Values estimated by a neural network for known or invented materials (not simulated directly)

[ML-r2SCAN meta-GGA] Sr2YMg6Sc3Ga12 in P-43m: sunlight absorbed by an opaque piece = 33.2 %